Estimates for ideal, clean interfaces

| Formula | Theory | Remark | Work of separation [J/m²] |
|---|---|---|---|
| Im-3m K(111) on P63/mmc Nb2GaC(0001) | ML-r2SCAN+rVV10 | - | 0.95 |
| hexagonal sodium arsenide (10-10)/rhombohedral gallium oxide (0001) interface | ML-r2SCAN+rVV10 | - | 2 |
| tetragonal barium calcium tungstate (112)/trigonal lanthanum oxide (0001) interface | ML-r2SCAN+rVV10 | - | 1.39 |
| body-centered tetragonal indium(101)/cubic ScPtSb(110) interface | ML-r2SCAN+rVV10 | this method failed a lab check: work of separation | 1.42 |
| hexagonal niobium disilicide (10-10)/L12 NbIr3(110) interface | ML-r2SCAN+rVV10 | - | 5.59 |
| cubic aluminum arsenide (111)A/cubic gallium arsenide (111)B interface | ML-r2SCAN+rVV10 | - | 2.44 |
| orthorhombic silver thioarsenate (010)/fergusonite praseodymium niobate (22-1) interface | ML-r2SCAN+rVV10 | - | 0.76 |
| hexagonal Ti2GaC(0001)/α-Cr2O3(01-12) interface | ML-r2SCAN+rVV10 | this method failed a lab check: work of separation | 4.51 |
| tetragonal MnIr(112)/cubic tin telluride (110) interface | ML-r2SCAN+rVV10 | this method failed a lab check: work of separation | 2.18 |
| P63/mmc V2AlC(0001) on P6/mmm YCo5(0001) | ML-r2SCAN+rVV10 | - | 5.47 |
| hexagonal SrP(10-10)/tetragonal barium titanate (100) interface | ML-r2SCAN+rVV10 | - | 1.61 |
| Zn(0001) on CdF2(110) (fluorite structure) | ML-r2SCAN+rVV10 | this method failed a lab check: a work of adhesion's change between two substrates | 0.88 |
| monoclinic Pd7Se2(10-1)/titanium disilicide (010) (Cmcm) interface | ML-r2SCAN+rVV10 | - | 3.5 |
| tetragonal chromium dioxide (101)/body-centered tetragonal indium(110) interface | ML-r2SCAN+rVV10 | - | 1.58 |
| cubic sodium sulfide (110)/orthorhombic potassium triselenide (110) interface | ML-r2SCAN+rVV10 | - | 0.39 |
| trigonal tantalum hemicarbide (01-11)/monoclinic lanthanum tantalate (100) interface | ML-r2SCAN+rVV10 | this method failed a lab check: work of separation | 1.47 |
| Zr-terminated orthorhombic perovskite-type strontium zirconate (010)–sodium(110) interface | ML-r2SCAN+rVV10 | this method failed a lab check: a work of adhesion's change between two substrates | 0.73 |
| tetragonal strontium tungstate (001)/tetragonal hafnium oxide (100) interface | ML-r2SCAN+rVV10 | - | 1 |
| cubic zinc selenide (111)B/cubic gallium arsenide (111)B interface | ML-r2SCAN+rVV10 | - | 1.06 |
| cubic ZrRu(111)/cubic aluminum arsenide (100) interface | ML-r2SCAN+rVV10 | this method failed a lab check: work of separation | 3.32 |
| P-3m1 Ta2C(0001) on Fm-3m PbSe(110) | ML-r2SCAN+rVV10 | this method failed a lab check: work of separation | 2.4 |
| orthorhombic Ba5Sb4(100)/tetragonal InGaSb2(001) [zincblende (100)] interface | ML-r2SCAN+rVV10 | - | 1.04 |
| bcc niobium(111)/hexagonal scandium diboride (10-11) interface | ML-r2SCAN+rVV10 | - | 3.64 |
| fcc aluminum(110)/tetragonal tin dioxide (100) interface | ML-r2SCAN+rVV10 | this method failed a lab check: work of separation | 2.51 |